Machine-learning estimates, not calculations

baddeleyite-type HfO2, As-on-O substitution as a nearest neighbour of interstitial H | ML-predicted HSE06 | binding energy associated with As_O(-1) + H_i(-1) → As_O–H_i(-2) 0.15 eV
α-quartz SiO2, one Ge atom in place of a host Si atom next to Re occupying one Si site | estimated HSE06 (remark: shallow levels aren't counted) | ε(+1/0) above the valence band maximum 4.22 eV
Hf0.5Zr0.5O2 in hafnia's polar orthorhombic form, with Hf and Zr in alternate (001) planes, Ca-on-Hf substitution directly beside substitutional Na on the Hf site | ML-estimated HSE06 | binding energy of the complex formed via Ca_Hf(0) + Na_Hf(-1) → Ca_Hf–Na_Hf(-1) 1.05 eV
SiC in F-43m, Mg in interstitial configuration, q = +2, 3C | ML-estimated r2SCAN | long-range migration barrier 2.44 eV
α-Al2O3 in R-3c, Nb occupying one Al site adjacent to Sc substituting for Al | estimated HSE06 (remark: shallow levels aren't counted) | +1/0 charge-state transition energy above the VBM 4.9 eV
ZrO2 in P42/nmc, O-site S with an adjacent O vacancy in charge state 0, tetragonal | estimated HSE06 | kinetic barrier to long-range diffusion 2.64 eV
tetragonal SrTiO3, Ni(i), q = +3 | ML-predicted r2SCAN | hopping barrier for long-range diffusion 2.07 eV
diamond cubic Si in Fd-3m, F at an interstitial site next to interstitial Fe | ML-estimated HSE06 | fixed-charge binding energy (q = +2) -0.18 eV
β-Si3N4 in P63/m, single O atom replacing N and Ga at a site normally held by Si side by side | ML-predicted HSE06 | binding energy, neutral complex from neutral partners 4.87 eV
B1 MgO, Li on Mg's site next to P on Mg's site | ML-predicted HSE06 | binding energy (positive if they attract) (between neutral defects) 5.64 eV